# Surrogate-model predictions for known or invented materials

Within ML-DFT (r2SCAN), TiTaVIr(111) surface [F-43m] is found to have a hydrogen adsorption energy calculated with the r²SCAN functional of -1.10 eV.
The (001) surface of Ga5Si5Au8 [P4/mmm] was studied in ML-RPBE, where its ΔE_OH* (RPBE) equals 0.09 eV.
Within ML-RPBE, Mg2Pt3Al2(112) surface [I4/mmm] is found to have a RPBE adsorption energy of C of 3.25 eV.
Within an ML model of the study of adsorption in HSE06+D4 (starting from r2SCAN's structures), BaZrGeO5(11-1) surface [P-1] is found to have a hydrogen adsorption energy E_ads at the HSE06-D4 level of 0.54 eV.
Na5GaGe2(011) surface [Ibam] was studied in an ML model of the study of adsorption in HSE06+D4 (starting from r2SCAN's structures), where its fluorine adsorption energy E_ads at the HSE06-D4 level equals -1.77 eV.
The (10-11) surface of Zr4SbC3 [P63/mmc] was studied in ML-RPBE, where its ΔE_CH3* (RPBE) equals 0.05 eV.
Within an ML model of the study of adsorption in HSE06+D4 (starting from r2SCAN's structures), SrNb2O6(10-12) surface [P6_3/mcm] is found to have a hydrogen adsorption energy E_ads at the HSE06-D4 level of 0.55 eV.
Sr2CaTc6Ge6(100) surface [P2_1] was studied in ML-DFT (r2SCAN), where its DFT-r2SCAN H2O adsorption energy equals -0.97 eV.
ZnRu6In5(010) surface [Cmmm] was studied in ML-DFT (r2SCAN), where its hydrogen adsorption energy calculated with the r²SCAN functional equals -0.64 eV.
Within an ML model of the study of adsorption in HSE06 (starting from r2SCAN's structures), AlSn3(111) surface [Cmce] is found to have a HSE06 adsorption energy of NH3 of -0.75 eV.
Sc6Ta7SiC8(001) surface [P1] was studied in ML-RPBE, where its RPBE adsorption energy of Cl equals -2.63 eV.
Within an ML model of the study of adsorption in HSE06 (starting from r2SCAN's structures), TmLuI6(110) surface [C2/c] is found to have a HSE06 adsorption energy of CO of -0.28 eV.
Within ML-RPBE, the (110) surface of MoNi2 [Immm] is found to have a RPBE adsorption energy of H of -0.57 eV.
Within ML-RPBE, La3Mg7Al4(112) surface [C2/m] is found to have a ΔE_OH* (RPBE) of -1.84 eV.
Within an ML model of the study of adsorption in HSE06 (starting from r2SCAN's structures), C17H14O(-111) surface [P-1] is found to have a F adsorption energy (HSE06) of 0.70 eV.
Within ML-RPBE, InGeSiP(120) surface [Pmc2_1] is found to have a ΔE_OOH* (RPBE) of 2.97 eV.